Estimated by a model fitted to DFT

compound; theory; work of separation W_sep [J m-2]
SrNbO₃(010)/Ti₂O(011̄1); ML-predicted r2SCAN+rVV10; 2.76